Surrogate-model predictions

formula & space group & system & method & remark & result \\
\hline
zinc-blende CdTe & - & P_Cd-Zn_Cd complex & ML-HSE06 & - & binding energy (positive if they attract) (Fermi level at the conduction band's bottom) 0.06 eV \\
4H-SiC & - & Cu_C-P_C pair & surrogate HSE06 & shallow levels aren't counted & thermodynamic +2/+1 level above the valence band 0.24 eV \\
α-quartz SiO2 & P3221 & Zn at a site normally held by Si paired with Cd at a site normally held by Si at nearest-neighbour distance & ML-predicted HSE06 & - & binding energy with pair and constituents neutral 1.92 eV \\
diamond & - & nearest-neighbor pair of a lithium interstitial and a N_C substitution & ML-predicted HSE06 & shallow levels aren't counted & ε(+1/0) − E_V 2.31 eV \\
HfZrO4 & Pc & Ga on the Hf sublattice paired with Sc substituting for Hf at nearest-neighbour distance, an ordered alloy & ML-predicted HSE06 & - & binding energy at E_F = the conduction band's bottom -0.3 eV \\
monoclinic Ga2O3 & - & Ca_Ga-V_Ga pair & surrogate HSE06 & - & energy lowering upon pairing, Ca_Ga(+1) + v_Ga(+1) → Ca_Ga–v_Ga(+2) 1.71 eV \\
polar orthorhombic HfO2 & - & B on the Hf sublattice paired with a single H interstitial at nearest-neighbour distance & estimated HSE06 & shallow levels aren't counted & E(0/-2) − E_VBM 4.24 eV \\
zinc-blende ZnTe & - & Ge interstitial in charge state +2 & ML-estimated r2SCAN & - & long-range migration barrier 1.03 eV \\
α-Al2O3 & - & beryllium atom occupying an aluminum site next to a S_O substitution & ML-estimated HSE06 & shallow levels aren't counted & 0/-1 ionization level above the VBM 2.43 eV \\
monoclinic ZrO2 & - & La-on-Zr substitution and W occupying one Zr site side by side & ML-estimated HSE06 & - & binding energy of the complex formed via La_Zr(-1) + W_Zr(0) → La_Zr–W_Zr(-1) 0.18 eV \\
CuAu-I ordered InGaAs2 & - & complex of P at an As site and a Li atom at an interstitial site, an ordered alloy & ML-HSE06 & - & binding energy in the neutral charge state -0.05 eV \\
LaAlO3 & R-3c & migration of interstitial Sn, rhombohedral, charge +4 & surrogate r2SCAN & - & migration barrier 2.3 eV \\
zinc-blende InP & - & Cl_P-O_i complex & ML-HSE06 & - & binding energy of the pair in charge state 0 0.38 eV \\
bixbyite In2O3 & - & interstitially diffusing N, q = +1 & ML-predicted r2SCAN & - & activation energy for migration 1.69 eV \\
bixbyite Y2O3 & - & Lu_Y substitution beside an As_O substitution & ML-HSE06 & - & binding energy evaluated at mid-gap 0.25 eV \\
anatase TiO2 & - & Mg substituting for Ti paired with P replacing an O atom & ML-predicted HSE06 & shallow levels aren't counted & +3/+1 charge-state transition energy above the VBM 2.93 eV \\